A fitted model's guesses for real and hypothetical materials (not first-principles results).

crystal & space group & method & opaque-surface solar absorptance α_sol [%] \\
\hline
AuCeSi & P-3m1, trigonal & ML-r²SCAN & 49.7 \\
In6Mn4Y & I-42m, tetragonal & ML-r²SCAN & 39.4 \\
Ru3AuRh6 & P4/mmm, tetragonal & ML-r²SCAN & 18.4 \\
YAgAuPt2 & I-4m2 & ML-r²SCAN & 43.0 \\
ScTi3 & Pmmn, orthorhombic & ML-r²SCAN & 40.9 \\
RhFe8Sc7Zr16 & I4/mmm, tetragonal & ML-r²SCAN & 41.3 \\
V7Ca2 & Cmm2, orthorhombic & ML-r²SCAN & 40.8 \\
TiAu3Mg4 & P4/mmm, tetragonal & ML-r²SCAN & 26.3 \\
ZrAlSn2 & P4/mmm & ML-r²SCAN & 32.3 \\
Ho3IrB7 & Cmcm & ML-r²SCAN & 55.0 \\
Ti4Ir2Au3 & C2/m & ML-r²SCAN & 43.4 \\
Al9CaIn2 & Pnma, orthorhombic & ML-r²SCAN & 16.6 \\